Neural-network predictions for possibly hypothetical materials (not simulated directly)

Calculations on ZrO2 covered by crystalline Ta3AlN4 with ML-r2SCAN (remark: a learned potential made the glass) yield an unrelaxed W_sep of 2.3 J m-2.
Calculations on HfO2 covered by crystalline MoZr, interfacial oxygen 4.5 nm⁻² with ML-r2SCAN (remark: a learned potential made the glass) yield an unrelaxed W_sep of 3.5 J m-2.
Calculations on crystalline Ta3WC4 on amorphous Al2O3 with 4.5 O/nm² between them with ML-r2SCAN (remark: a learned potential made the glass) yield an unrelaxed W_sep of 3.2 J m-2.
With ML-r2SCAN, we obtain for HfO2 covered by largely disordered LaAu (remark: a learned potential made the glass) an unrelaxed W_sep of 3.2 J m-2.
With ML-r2SCAN, we obtain for HfO2 covered by largely disordered Zn3Zr, interfacial oxygen 2 nm⁻² (remark: a learned potential made the glass) an unrelaxed W_sep of 3.3 J m-2.
Calculations on Al2O3 covered by Pt3Bi with ML-r2SCAN (remark: a learned potential made the glass) yield an unrelaxed W_sep of 0.4 J m-2.
Calculations on largely disordered NiTa on amorphous ZrO2 with 2 O/nm² between them with ML-r2SCAN (remark: a learned potential made the glass) yield an unrelaxed W_sep of 3.8 J m-2.
With ML-r2SCAN, we obtain for HfO2 covered by Au3Ag (remark: a learned potential made the glass) an unrelaxed W_sep of 0.6 J m-2.
With ML-r2SCAN, we obtain for SiO2 covered by Pt3Nb (remark: a learned potential made the glass) an unrelaxed W_sep of 0.7 J m-2.
With ML-r2SCAN, we obtain for Al2O3 covered by Mn (remark: a learned potential made the glass) an unrelaxed W_sep of 2.2 J m-2.
Calculations on HfO2 covered by HfTl with ML-r2SCAN (remark: a learned potential made the glass) yield an unrelaxed W_sep of 1.7 J m-2.
With ML-r2SCAN, we obtain for crystalline Mn3Ru on amorphous Al2O3 (remark: a learned potential made the glass) an unrelaxed W_sep of 2.0 J m-2.
With ML-r2SCAN, we obtain for Al2O3 covered by crystalline AlNi, interfacial oxygen 4.5 nm⁻² (remark: a learned potential made the glass) an unrelaxed W_sep of 3.0 J m-2.
Calculations on VN on amorphous HfO2 with ML-r2SCAN (remark: a learned potential made the glass) yield an unrelaxed W_sep of 1.9 J m-2.
Calculations on Al2O3 covered by Ir3Sb, interfacial oxygen 7 nm⁻² with ML-r2SCAN (remark: a learned potential made the glass) yield an unrelaxed W_sep of 1.6 J m-2.
Calculations on HfO2 covered by crystalline CoNiC2, interfacial oxygen 2 nm⁻² with ML-r2SCAN (remark: a learned potential made the glass) yield an unrelaxed W_sep of 2.6 J m-2.